Surrogate-model predictions

HfO2 in P21/c, vacancy-mediated iron diffusion, monoclinic, on Hf's site, paired with a vacancy of Hf, charge -5
functional: ML-estimated r2SCAN
energy barrier for diffusion (excluding formation): 2.65 eV

3C-SiC, nearest-neighbor pair of a F interstitial and C substituting for Si
functional: ML-HSE06
remark: shallow levels aren't counted
transition level above valence band (+1/-1): 1.49 eV